This document contains no calculations or measurements, only machine-learned estimates of what each named method would give. Some random noise has been added.

In the case of the nearest-neighbour pair of an extra Ru atom between lattice sites and the Sb_C substitutional defect in 4H-SiC (remark: all defects neutral), the defect-pair binding energy from ML-estimated HSE06 is 0.0 eV.
For the C-on-Ce substitution and substitutional Te on the O site in adjacent positions in the fluorite CeO2 lattice (remark: all defects neutral), the pairwise binding energy at the ML-estimated HSE06 level of theory is about 4.92 eV.
For one Sb atom in place of a host W atom with an extra Co atom on the monolayer as its nearest neighbour in monolayer WSe2, we find the ML-estimated HSE06 neutral binding energy (referenced to the two isolated neutral defects, positive if pairing is favoured) to be 2.7 eV.
The entry for a single Mn atom replacing Mo immediately neighbouring the Li-on-Mo substitution in monolayer MoS2 records the ML-estimated HSE06 defect-pair binding energy (all species neutral, positive for attraction) as about 1.14 eV.
The short answer is that the ML-estimated HSE06 complex binding energy (sum of the two neutral formation energies minus that of the neutral pair) for a defect pair in orthorhombic Si2N2O with the Al interstitial next to one Co atom in an interstitial position is about 2.5 eV.
In ML-estimated HSE06, the pair dissociation energy (energy needed to split the neutral pair into isolated neutral defects) associated with the Mg_Si substitutional defect paired with an extra Mn atom between lattice sites at nearest-neighbour distance in β-Si3N4 is 5.2 eV.
For reference, the ML-estimated HSE06 defect binding energy (pair and separate parts all uncharged, positive means bound) for Fe at a site normally held by B in the first coordination shell of an extra Zn atom between lattice sites in cubic BN is 3.75 eV.
Density functional theory with ML-estimated HSE06 puts the neutral complex binding energy for the Si-on-Mo substitution with an extra Au atom on the monolayer as its nearest neighbour in monolayer MoS2 at 1.43 eV.
For the Na_i defect paired with a single Ni atom replacing Be at nearest-neighbour distance in wurtzite BeO, ML-estimated HSE06 gives the defect binding energy (pair and separate parts all uncharged, positive means bound) as 2.2 eV.
Question: For the nearest-neighbour configuration of one B atom in an interstitial position and one B atom in an interstitial position in zinc-blende ZnS (remark: all defects neutral), what is the pairwise binding energy in ML-estimated HSE06? Answer: 3.3 eV.
The predicted pairing energy (isolated neutral defects minus neutral pair, positive if bound) for the Fe-on-Ga substitution as a nearest neighbour of substitutional Br on the As site in InGaAs2, using ML-estimated HSE06, is 0.5 eV.
